# A fitted model's guesses for real and hypothetical materials

compound	symmetry	functional	ΔEf with SOC [eV atom⁻¹]
tetragonal La4Hf4Bi2Te3S3	P4/mmm	ML-r2SCAN+rVV10	-1.5
La6Au5As	Immm	ML-r²SCAN	-1.0
TiPtCuIn	F-43m	ML-r²SCAN	-0.5
monoclinic ReBr4	P2/c	ML-r2SCAN+rVV10	-0.4
Mg3ZrPt2	Cmmm	ML-r²SCAN	-0.7
trigonal HfTi2Te4	P-3c1	ML-r2SCAN+rVV10	-0.9
monoclinic Li4Ba3F10	C2/m	ML-r²SCAN	-3.6
ZrPd6Zn	C2/m	ML-r²SCAN	-0.6
orthorhombic Cs3PCl6	P2_12_12	ML-r2SCAN+rVV10	-1.8
tetragonal Mg2MnAl4Ga4Rh5	P4/mmm	ML-r²SCAN	-0.6
tetragonal MnNb2Mo5	I4/mmm	ML-r²SCAN	0.0
rhombohedral Sr3Ga2P4	R-3	ML-r²SCAN	-1.0